ML-r2SCAN meta-GGA gives Nb5Cu4Ni (space group P4/mmm) a shear modulus of 48.5 GPa.
ML-r2SCAN meta-GGA gives a CuSe₂ contact on CdZnTe₂ (001) an interface energy of 0.19 J/m².
ML-r2SCAN meta-GGA predicts that Y₂MgPd₄Ge₃ (space group P4̄m2) has a shear modulus of 28.8 GPa.
ML-r2SCAN with HSE06 band edges predicts that Ba vacancy in Ba2InBiBrClO4 (space group Cmcm) (in the growth that favours it most) (remark: further charges may be stable) has a formation energy with Fermi level in mid gap of 1.01 eV.
ML-r2SCAN meta-GGA predicts that Rh solute in Ru at 650 K has a free energy of segregation to grain boundaries of -0.19 eV.
ML-r2SCAN+rVV10 predicts that amorphous Hf53Pb36Si11 oxide (remark: a learned potential made the glass) has a density of 8.26 g/cm³.
ML-r2SCAN meta-GGA predicts that Rb₃LiCr₂O₈ (space group P3̄m1) has a shear modulus of 16.0 GPa.
ML-r2SCAN meta-GGA predicts that Al6Zn7Si2SnO21 (space group P-1) (at 300 K) has an isotopically pure lattice thermal conductivity of 4.3 W/(m K).